# Output of a DFT surrogate for possibly hypothetical materials (not first-principles results)

With ML-r²SCAN, we obtain for B in Ta at 450 K a free energy of segregation to grain boundaries of -2.65 eV.
With ML-r²SCAN, we obtain for In in hcp Co at 700 K a free energy of segregation to grain boundaries of -0.59 eV.
Calculations on N-doped Mo at 600 K with ML-r²SCAN yield a free energy of segregation to grain boundaries of -2.15 eV.
With ML-r²SCAN, we obtain for the Ru impurity in HCP Co at T = 500 K a free energy of segregation to grain boundaries of -0.20 eV.
With ML-r²SCAN, we obtain for Nb-doped Ir at 450 K a free energy of segregation to grain boundaries of -0.36 eV.
With ML-r²SCAN, we obtain for Ta-doped Ni at 500 K a free energy of segregation to grain boundaries of -0.52 eV.
With ML-r²SCAN, we obtain for Ga in Al at 500 K a free energy of segregation to grain boundaries of -0.24 eV.
With ML-r²SCAN, we obtain for Y-doped Ag at 550 K a free energy of segregation to grain boundaries of -0.42 eV.
With ML-r²SCAN, we obtain for Sc-doped Co at 600 K a free energy of segregation to grain boundaries of -0.80 eV.
Calculations on the Sb impurity in HCP Co at T = 650 K with ML-r²SCAN yield a free energy of segregation to grain boundaries of -0.59 eV.
Calculations on Ga in Ag at 700 K with ML-r²SCAN yield a free energy of segregation to grain boundaries of -0.19 eV.
Calculations on Mo-doped Ni at 650 K with ML-r²SCAN yield a free energy of segregation to grain boundaries of -0.28 eV.